Within ML-r²SCAN, Ga3Ta on amorphous HfO2 (remark: a learned potential made the glass; this method failed a lab check) is found to have an effective work function (EWF) of 3.92 eV.
the interface between Si3Mg and HfSiO4 was studied in ML-r²SCAN (remark: a learned potential made the glass; this method failed a lab check), where its effective work function (EWF) equals 3.76 eV.
the interface between IrY and SiO2 was studied in ML-r²SCAN (remark: a learned potential made the glass; this method failed a lab check), where its effective work function (EWF) equals 3.28 eV.
Within ML-r²SCAN, the interface between CdBi and ZrO2 (remark: a learned potential made the glass; this method failed a lab check) is found to have an effective work function (EWF) of 4.14 eV.